Values estimated by a neural network for known or invented materials:

Compound; Symmetry; Method; High-frequency dielectric constant
Pb3Ni3(MnO6)(PO4)2; P321; ML-r2SCANh; 4.21